tetragonal ordered Ba₀.₂Sr₀.₈O (I4/m) by ML-HSE06 -> estimated band gap 4.3 eV
orthorhombic Br2 Ir2 Mn3 N6 Zr9 (Cmcm) by ML-HSE06 -> estimated band gap 0.0 eV